# Output of a DFT surrogate for real and hypothetical materials (not simulated directly)

formula, space group, method, valence-band separation Ev1 − Ev2 within the VBM spin channel [eV]
MnF₄ (manganese tetrafluoride), No. 62, ML-r²SCAN+U+rVV10, 0.001
CrAl₂F₈, No. 29, ML-r²SCAN+U+rVV10, 0.005
CrCaF₅, No. 15, ML-r²SCAN+U, 0.093
BaCr3(P2O7)2, P21/c, ML-r²SCAN+U, 0.000
NaCu(SO4)(OH), P21/m, ML-r²SCAN, 0.009
Ag2SrVO(PO4)2, Pnma, ML-r²SCAN+U, 0.000
ZnMn3O7, R-3, ML-r²SCAN+U, 0.007
Co2(SbO4)(OF), Pnnm, ML-r²SCAN+U, 0.004
AlMnLa₃S₇, No. 173, ML-r²SCAN, 0.000
SnMn₂NiO₆, No. 1, ML-r²SCAN+U, 0.551
RaNi₂As₂O₈, No. 148, ML-r²SCAN+U, 0.009
ErCrO3, Pnma, ML-r²SCAN+U, 0.000